crystal & space group & functional & adsorption energy of H by RPBE [eV] \\
\hline
(010) triclinic Mg$_3$WP$_4$ surface & P$\bar{1}$, No. 2 & ML-RPBE & -0.03 \\